Surrogate-model predictions

β-Si3N4, Si(N)–K(Si) / ML-HSE (remark: shallow levels aren't counted) / (+2/+1) double donor level above the valence band: 1.2 eV